Surrogate-model predictions

m-hafnium dioxide, Cu interstitial neighboring a W substitutional on Hf (Cu_{i}–W_{Hf}) by ML-estimated HSE06 -> binding energy Eb (W_{Hf}^0 + Cu_{i}^-1 -> (W_{Hf}-Cu_{i})^-1, energy released on pairing) 0.8 eV